Estimated by a model fitted to DFT

monoclinic HfO2, Fe on Hf's site next to La on Hf's site | ML-HSE06 | binding energy of the complex formed via Fe_Hf(-1) + La_Hf(-1) → Fe_Hf–La_Hf(-2) 0.09 eV